Estimated by a model fitted to DFT

## P4/mmm TaRu(110) on P6/mmm ScB2(11-20)
ML-estimated r²SCAN+rVV10 results
work of interfacial separation: 4.78 J m⁻²